Learned estimates of DFT results for known or invented materials (not calculations).

We ran ML-DFT-r2SCAN on a-La$_{35.6}$Sc$_{2}$Hf$_{2}$O$_{60.4}$ (remark: a learned potential made the glass) and found that its static dielectric constant is 26.4. We ran ML-DFT-r2SCAN on a-Al$_{20}$Zr$_{8.2}$Lu$_{7}$Ba$_{3.9}$O$_{60.9}$ (remark: a learned potential made the glass) and found that its static dielectric constant is 12.8. When a-Si–Al–Hf–O–N (25.1 at.% Si, 7.4 at.% Al, 2.8 at.% Hf, 60.1 at.% O and 4.5 at.% N) is calculated with ML-DFT-r2SCAN (remark: a learned potential made the glass), the static dielectric constant is 5.45. When a-GePTeS (atomic ratio Ge:P:Te:S = 49:15:5:31) is calculated with ML-DFT-r2SCAN (remark: a learned potential made the glass), the static dielectric constant is 21.2.